β-(AlₓIn₁₋ₓ)₂O₃ (x = 0.75)/β-(InₓGa₁₋ₓ)₂O₃ (x = 0.125) heterostructure grown on β-AlIn₀.₂₅Ga₀.₇₅O₃(−201)
functional: an ML model of a dielectric-dependent hybrid + spin-orbit coupling
remark: this method failed a lab check
valence band discontinuity ΔEv (positive if higher in β-Al₁.₅In₀.₅O₃): -0.20 eV

LaScₓIn₁₋ₓO₃ (x = 0.25)/LaₓBi₁₋ₓLuO₃ (x = 0.5) heterostructure grown on AgTa₀.₂₅Sb₀.₇₅O₃(001)
functional: an ML model of a dielectric-dependent hybrid + spin-orbit coupling
remark: this method failed a lab check
valence band discontinuity ΔEv (positive if higher in LaSc₀.₂₅In₀.₇₅O₃): -0.84 eV

PbZrₓTi₁₋ₓO₃ (x = 0.25)/KₓNa₁₋ₓNbO₃ (x = 0.5) heterostructure grown on KNb₀.₅Ta₀.₅O₃(001)
functional: an ML model of a dielectric-dependent hybrid + spin-orbit coupling
remark: this method failed a lab check
valence band discontinuity ΔEv (positive if higher in PbZr₀.₂₅Ti₀.₇₅O₃): 0.84 eV

SrSnₓGe₁₋ₓO₃ (x = 0.75)/NaSbO₃ heterostructure grown on BaTiO₃(001)
functional: an ML model of a dielectric-dependent hybrid + spin-orbit coupling
remark: this method failed a lab check
valence band discontinuity ΔEv (positive if higher in SrSn₀.₇₅Ge₀.₂₅O₃): 0.15 eV

AgTaₓNb₁₋ₓO₃ (x = 0.25)/PbHfO₃ heterostructure grown on Ba₀.₅Pb₀.₅TiO₃(001)
functional: an ML model of a dielectric-dependent hybrid + spin-orbit coupling
remark: this method failed a lab check
valence band discontinuity ΔEv (positive if higher in AgTa₀.₂₅Nb₀.₇₅O₃): -0.08 eV

β-AlInₓGa₁₋ₓO₃ (x = 0.5)/β-Al₁.₂₅In₀.₅Ga₀.₂₅O₃ heterostructure grown on β-AlGaO₃(−201)
functional: an ML model of a dielectric-dependent hybrid + spin-orbit coupling
remark: this method failed a lab check
valence band discontinuity ΔEv (positive if higher in β-AlIn₀.₅Ga₀.₅O₃): 0.13 eV

β-(AlₓGa₁₋ₓ)₂O₃ (x = 0.625)/β-Al₁.₂₅In₀.₂₅Ga₀.₅O₃ heterostructure grown on β-Al₀.₂₅In₀.₅Ga₁.₂₅O₃(−201)
functional: an ML model of a dielectric-dependent hybrid + spin-orbit coupling
remark: this method failed a lab check
valence band discontinuity ΔEv (positive if higher in β-Al₁.₂₅Ga₀.₇₅O₃): -0.06 eV

KNbO₃/KTaₓNb₁₋ₓO₃ (x = 0.5) heterostructure grown on PrScO₃(001)
functional: an ML model of a dielectric-dependent hybrid + spin-orbit coupling
remark: this method failed a lab check
valence band discontinuity ΔEv (positive if higher in KNbO₃): 0.11 eV

β-Al0.25Ga1.75O3/β-Al0.5In0.5GaO3 on β-Al0.5Ga1.5O3(001)
functional: an ML model of a dielectric-dependent hybrid + spin-orbit coupling
remark: this method failed a lab check
valence band discontinuity ΔEv (positive if higher in β-Al₀.₂₅Ga₁.₇₅O₃): -0.28 eV

KNbO3/PbZrO3 on CaTiO3(001)
functional: an ML model of a dielectric-dependent hybrid + spin-orbit coupling
remark: this method failed a lab check
valence band discontinuity ΔEv (positive if higher in KNbO₃): -1.11 eV

β-(AlₓGa₁₋ₓ)₂O₃ (x = 0.75)/β-AlGaO₃ heterostructure grown on β-Al₀.₅In₀.₂₅Ga₁.₂₅O₃(010)
functional: an ML model of a dielectric-dependent hybrid + spin-orbit coupling
remark: this method failed a lab check
valence band discontinuity ΔEv (positive if higher in β-Al₁.₅Ga₀.₅O₃): -0.13 eV

β-Al₀.₂₅In₀.₂₅Ga₁.₅O₃/β-(AlₓGa₁₋ₓ)₂O₃ (x = 0.75) heterostructure grown on β-AlGaO₃(−201)
functional: an ML model of a dielectric-dependent hybrid + spin-orbit coupling
remark: this method failed a lab check
valence band discontinuity ΔEv (positive if higher in β-Al₀.₂₅In₀.₂₅Ga₁.₅O₃): 0.60 eV